ML-r²SCAN and r²SCAN+rVV10 gives lanthanum hafnium aluminum sulfide (La4Hf5Al6S25) in P-1, No. 2 a static dielectric constant ε0 of 18.

ML-r²SCANh gives Li2TeF6 in C2, No. 5 a static dielectric constant ε0 of 8.

ML-DFT-HSE06 gives CdV2O6 in C2/m a static dielectric constant ε0 of 15.

ML-DFT-HSE06 predicts that Li2SrGeS4 in I-42m has a static dielectric constant ε0 of 9.

ML-DFT-r2SCAN predicts that ordered Cs0.5Rb0.5NOF2 in C2/m, No. 12 has a static dielectric constant ε0 of 5.9.

ML-r²SCAN and HSE06 gives BaSrVCoS5 in P21/c, No. 14 a static dielectric constant ε0 of 14.

ML-r²SCAN and r²SCAN+rVV10 gives platinum selenide (PtSe2) in P63mc, No. 186 a static dielectric constant ε0 of 17.

ML-DFT-r2SCAN predicts that scandium indium nitride (Sc2InN3) in R32, No. 155 has a static dielectric constant ε0 of 42.